Properties predicted by machine learning (not calculations).

ML-r2SCAN+rVV10 with HSE06 band edges gives F-43m GaSb(110) on R-3m RbLaO2(10-11), fit 2 a valence band step from the substrate to the film of 2.1 eV.
ML-r2SCAN with hybrid band edges gives amorphous B2O3 on InAs (remark: a learned potential made the glass; this method failed a lab check) an electron tunneling barrier of 5.1 eV.
ML-r2SCAN with hybrid band edges predicts that amorphous Al0.8Mg0.2O1.4 on 4H-SiC (remark: a learned potential made the glass; this method failed a lab check) has an electron tunneling barrier of 0.8 eV.
ML-r2SCAN+rVV10 predicts that Np2In5H8C5Se4O10 (C2) has an effective hole mass of 5 m0.
ML-r²SCAN gives LiNb3O8 (Pmma) an effective hole mass of 4 m0.
ML-r2SCAN+rVV10 gives RbTaNb2O8 (P1) an effective hole mass of 5 m0.
ML-r2SCAN+U and HSE06 predicts that CaMnV4O12 (C2/c) has a high-frequency dielectric constant of 3.8.
ML-HSE06 gives Ca4Zn2In2SiO11 (P21/c) a predicted energy band gap of 3.9 eV.
ML-HSE06 predicts that RbCuAl(VO4)2 (P21/c) has a predicted energy band gap of 3.7 eV.
an ML model of a dielectric-dependent hybrid with spin–orbit coupling predicts that the interface of β-AlInxGa1−xO3 (x = 0.25) with β-Al0.25In0.5Ga1.25O3 grown on β-AlIn0.5Ga0.5O3(010) (remark: this method failed a lab check) has a conduction band step from the first layer to the second layer of -0.9 eV.
ML-r²SCAN gives Mg2Ga9Sn (P4/mmm) a plasma energy of 8.6 eV.
ML-r²SCAN gives glassy Al0.46Nb0.28Bi0.26O0.712N0.712 (remark: a learned potential made the glass) a static relative permittivity of 20.
ML-HSE06 predicts that CaSiAs2S6 (Cmm2) has a predicted energy band gap of 2.8 eV.
ML-r²SCAN gives the Ga_Si + Si_Ga antisite pair in VGaSi (Fddd) (charge: 0) a formation energy of a pair of neighbouring anti-site defects of 0.2 eV.
ML-HSE06 gives a (110)-oriented MgGeO3 surface (P21/c) (from the bulk band edges) an E_vac − E_VBM of 8.6 eV.
ML-r²SCAN predicts that Hf20Mg2Zn3Ga5 (P6/mmm) has a formation energy of -0.2 eV per atom.